compound	symmetry	method	estimated band-gap energy [eV]
ScFe<sub>3</sub>Ta<sub>8</sub> intermetallic	Cm	ML-r²SCAN	0.0